| compound | symmetry | method | reflectance (450 nm) [%] |
|---|---|---|---|
| AgZn2In | Cm | ML-r2SCAN | 80.3 |
| CuCo3Ti4 | #123 | ML-r2SCAN | 50.4 |
| Al3Cu9Ge | #111 | ML-r2SCAN | 62.0 |
| Ag6Ga3Yb5Sr10 | #123 | ML-r2SCAN | 53.0 |
| Se3Ni6Ga2 | #229 | ML-r2SCAN | 46.9 |
| Pd3Sb | Pm-3m | ML-r2SCAN | 60.1 |
| W6OBr2 | #86 | ML-r2SCAN | 46.4 |
| OTa2Pd4Zn | R-3m | ML-r2SCAN | 45.2 |
| Li4NiSr2Ge2 | #139 | ML-r2SCAN | 38.4 |
| Ba20Bi15Sb8C5 | C2/m | ML-r²SCAN+rVV10 | 39.4 |
| CsBa2CuAs2Au2 | Fmmm | ML-r²SCAN+rVV10 | 35.7 |
| Ta3C2Si | #194 | ML-r2SCAN | 57.9 |